Task: estimate the ML-r²SCAN result for a Pd<sub>2</sub>B/AlSb(110) Schottky junction.
Answer: interface energy E<sub>int</sub> -0.03 J m⁻²

Task: estimate the ML-r2SCAN+rVV10 result for Bi<sub>3</sub>La<sub>2</sub>Ba<sub>2</sub> in R-3m.
Answer: predicted energy gap 0.00 eV